crystal, symmetry, method, remark, predicted energy gap [eV]
CuNiO2, Cmme, ML-HSE06, -, 2.59
rhombohedral Ti3YMg2S8, "R-3m, rhombohedral", ML-HSE06, -, 1.62
hexagonal HgCd3MgSe5, "P63mc, hexagonal", ML-HSEsol, -, 1.40
monoclinic NaBN2H6, "P21/c, monoclinic", ML-HSE06, -, 5.90
cubic Np2Cs4Fr4AsCl15, "P213, cubic", ML-HSE06, -, 2.59
triclinic Al4MoTi2, "P-1, triclinic", ML-HSE06, -, 0.00
tetragonal Tl2FrCl3, "I4/mmm, tetragonal", ML-HSE06, -, 3.86
Ca2AcLaH10, P4/mmm, ML-HSE06, -, 1.69
KVO3, P213, ML-HSEsol, -, 4.81
orthorhombic Zn3V2TlSbO10, "P212121, orthorhombic", ML-HSE06, -, 4.05
monoclinic MoLa3Ac4P6N19, "C2/c, monoclinic", ML-HSE06, -, 2.09
triclinic Nd24C2O35, "P-1, triclinic", ML-HSE06, 4f levels left out, 4.42
rhombohedral HgCa2TeO6, "R-3, rhombohedral", ML-G0W0 with spin-orbit coupling, -, 2.99
K4BaH6, Cmcm, ML-HSE06, -, 3.83
SnGeTe2, P21/m, ML-HSE06, -, 0.58
monoclinic V4Si2O7(OH)2·H2O, "Cm, monoclinic", ML-HSE06, -, 3.26
orthorhombic Zn3SrO4, "Cmc21, orthorhombic", ML-HSE06, -, 2.99
triclinic Hf32O15N32, "P1, triclinic", ML-HSE06, -, 1.97
cubic Sc2MnO4, "Fd-3m, cubic", ML-GW (G0W0 from r2SCAN), -, 4.54
orthorhombic Ca2LiSi3, "Pnnm, orthorhombic", ML-HSE06, -, 0.00
monoclinic Pt2SbGe, "P21/m, monoclinic", ML-HSE06, -, 0.00
orthorhombic ReHfCsAs4, "Pna21, orthorhombic", ML-HSE06, -, 0.74
triclinic W6Er6Sm4O35, "P-1, triclinic", ML-HSE06, 4f levels left out, 3.33
BiSbBr6, C2, ML-HSE06, -, 2.99
orthorhombic Be3HgH18C9O9, "Pmn21, orthorhombic", ML-G0W0 with spin-orbit coupling, -, 6.47
orthorhombic Sn2NiSc3, "Immm, orthorhombic", ML-HSE06, -, 0.00
monoclinic HgTl8O4, "C2/m, monoclinic", ML-HSE06, -, 0.36
orthorhombic ScFeAsO5H, "P212121, orthorhombic", ML-HSE06, -, 3.60
monoclinic Cs4La2P2Au2O11, "C2/m, monoclinic", ML-evGW0, -, 4.77
Fe4Bi8Sb9F9, Cmmm, ML-G0W0 with spin-orbit coupling, -, 0.45
triclinic Cu3P2O8, "P-1, triclinic", ML-HSE06, -, 3.82
Sr2SiMoO6, P-1, ML-HSE06, -, 1.28